Rough figures, taken from calculations and perturbed at random

C on B's site next to a vacancy of B in BN (F-43m) was studied in approximate HSE (remark: v_B(-3) may not be converged), where its binding energy (positive if they attract) (C_B(+1) + v_B(-3) → C_B–v_B(-2)) equals 2.47 eV.
B on Ga's site next to Mg on Ga's site in wurtzite GaN (P63mc) was studied in approximate HSE, where its binding energy (positive if they attract) (B_Ga(0) + Mg_Ga(-1) → B_Ga–Mg_Ga(-1)) equals -0.13 eV.
Within approximate HSE, the N-S pair (N_O–S_O) in baddeleyite-type hafnia (remark: the host may rearrange around N_O–S_O(+3); a level of N_O–S_O may be missing) is found to have a transition level below conduction band (+3/+1) of 3.86 eV.
Within approximate HSE, interstitial Fe diffusion in rhombohedral yttrium oxyfluoride (R-3m) (q = +1, unpaired electrons: 3) is found to have a migration barrier (within the (0 0 1) plane) of 2.19 eV.
The Si-vacancy pair (Si_C–V_C) in 4H-silicon carbide was studied in approximate HSE (remark: Si_C–v_C(-2) can rearrange into a lower defect; Si_C–v_C can rearrange into a lower defect), where its binding energy (positive if they attract) (Si_C(0) + v_C(-2) → Si_C–v_C(-2)) equals 1.33 eV.
Bi on Si's site next to Pt on Si's site in diamond cubic Si (Fd-3m) was studied in approximate HSE, where its transition level above valence band (+1/0) equals 0.17 eV.
Within approximate HSE, the B-Ga pair (B_Ge–Ga_Si) in zinc blende SiGe (an ordered alloy) is found to have a binding energy (positive if they attract) (between neutral defects) of -0.26 eV.
Within approximate r²SCAN, diffusion of the Mn_Pt-V_Pt complex in fcc platinum (Fm-3m) (remark: In r2SCAN the guest polarises the host, so that the supercell has 16 Bohr magnetons at the lowest form, and 8 at the saddle) is found to have a migration barrier (in all three dimensions) of 0.77 eV.
Cl substituting for O in monoclinic zirconium dioxide (P2_1/c) was studied in approximate HSE, where its transition level above valence band (+1/0) equals 4.89 eV.
F on O's site next to Mo on In's site in bixbyite In2O3 (Ia-3) was studied in approximate HSE, where its transition level above valence band (+4/+3) equals 1.12 eV.
Within approximate HSE, a gallium–phosphorus divacancy (V_Ga–V_P) in zinc blende gallium phosphide (F-43m) is found to have a transition level above valence band (+1/0) of 0.29 eV.
The B-Ti pair (B_Si–Ti_Si) in β-silicon nitride was studied in approximate HSE, where its transition level below conduction band (0/-1) equals 4.58 eV.